Machine-learning estimates, not calculations

Crystal  Case  Theory  E_bind for Fermi level in the middle of the gap (> 0 is attractive) [eV]
GaN (gallium mononitride)  yttrium–titanium complex (YGa–TiGa)  surrogate HSE06 hybrid DFT  0.17